Machine-learning estimates, not calculations

Fd-3m ZrMo2(100) on P6/mmm ScB2(11-20)
functional: estimated r2SCAN+rVV10
work of separation: 5 J/m²

P3̄m1 PtTe₂(0001) covered by P2₁3 PtAl(100)
functional: estimated r2SCAN+rVV10
work of separation: 1.2 J/m²

P6₃/m LaBr₃(112̄0) covered by Fm3̄m ZrN(100)
functional: estimated r2SCAN+rVV10
remark: this method failed a lab check: work of separation
work of separation: 0.8 J/m²

P3̄m1 Co₂AlSi₂(112̄0) covered by Cmcm Hf₃AlN(010)
functional: estimated r2SCAN+rVV10
work of separation: 4.2 J/m²

Im3̄m Fe(110) covered by P6₃/mcm Y₅Ge₃(101̄0)
functional: estimated r2SCAN+rVV10
work of separation: 3.3 J/m²

I4/mmm Cs₂HgO₂(001) covered by C2/m CuAl(001)
functional: estimated r2SCAN+rVV10
remark: this method failed a lab check: work of separation
work of separation: 0.5 J/m²

P3̄m1 Pr₂O₃(0001) covered by Fdd2 Au₂O₃(010)
functional: estimated r2SCAN+rVV10
work of separation: 2.7 J/m²

Fm3̄m Na₂O(111) covered by Fm3̄m CeO₂(111)
functional: estimated r2SCAN+rVV10
work of separation: 1 J/m²

Cmcm NbB(111) covered by Cmcm ZrSi₂(021)
functional: estimated r2SCAN+rVV10
work of separation: 3.5 J/m²

P4̄2₁c Pd₄Se(100) covered by P6₃/mmc Ti₃Al(202̄1)
functional: estimated r2SCAN+rVV10
work of separation: 5.1 J/m²

I4̄ BPO₄(100) covered by P6₃/mcm Y₅Ge₃(101̄0)
functional: estimated r2SCAN+rVV10
remark: this method failed a lab check: work of separation
work of separation: 1.4 J/m²

P6₃/m Nb₃Se₄(101̄0) covered by Im3̄m W(110)
functional: estimated r2SCAN+rVV10
work of separation: 2.1 J/m²

P-3m1 La2O2S(0001) on I41/amd TbAsO4(100)
functional: estimated r2SCAN+rVV10
work of separation: 1 J/m²

Al(001) on zircon-type YPO₄(100)
functional: estimated r2SCAN+rVV10
remark: this method failed a lab check: a work of adhesion's change between two substrates
work of separation: 0.8 J/m²

P6₃/mmc NbSe₂(0001) covered by Im3̄m Ta(100)
functional: estimated r2SCAN+rVV10
work of separation: 2.6 J/m²

Fm-3m NdSb(100) on Im-3m W(100)
functional: estimated r2SCAN+rVV10
work of separation: 3 J/m²

P2₁/c PrCuS₂(001) covered by R3̄m As(0001)
functional: estimated r2SCAN+rVV10
remark: this method failed a lab check: work of separation
work of separation: 0.4 J/m²

Cmc2₁ Cs₂S₃(110) covered by P6₃/mmc InSe(0001)
functional: estimated r2SCAN+rVV10
work of separation: 0.2 J/m²

P63/mcm Y5Si3(10-10) on Fm-3m VH2(111)
functional: estimated r2SCAN+rVV10
work of separation: 2.2 J/m²

Fddd TiSi₂(001) covered by P4/nmm PaAs₂(001)
functional: estimated r2SCAN+rVV10
work of separation: 1.9 J/m²

Pnma SnSe(100) covered by I4₁/amd MoB(001)
functional: estimated r2SCAN+rVV10
remark: this method failed a lab check: work of separation
work of separation: 1 J/m²

I4₁/amd YSi₂(001) covered by Cmcm TiSi₂(001)
functional: estimated r2SCAN+rVV10
work of separation: 2.1 J/m²

Cmce LaOS(201) covered by P6/mmm MgB₂(101̄0)
functional: estimated r2SCAN+rVV10
remark: this method failed a lab check: work of separation
work of separation: 1.8 J/m²

Pnma YScO₃(110) covered by R3̄m Sb₂Te₂Se(0001)
functional: estimated r2SCAN+rVV10
work of separation: 0.4 J/m²